Estimated by a model fitted to DFT

compound	case	method	remark	result
monoclinic HfO$_2$	native hafnium interstitial complexed with niobium on the hafnium site	ML-estimated DFT-HSE06	shallow levels aren't counted	trap level E$_t$ − E$_v$ (+2/+1) 4.11 eV
beta-SiC	carbon vacancy complexed with scandium on the carbon site	ML-DFT-HSE06	-	E$_{bind}$ for E$_F$ = E$_v$ + E$_g$/2 (positive means attraction) 2.17 eV
θ-Al$_2$O$_3$	niobium on the aluminum site complexed with beryllium on the aluminum site	ML-DFT-HSE06	-	E$_{bind}$ for ($\mathrm{Be_{Al}}$–$\mathrm{Nb_{Al}}$)$^{+1}$ from $\mathrm{Be_{Al}}^{-1}$ + $\mathrm{Nb_{Al}}^{+2}$ (positive means attraction) 1.24 eV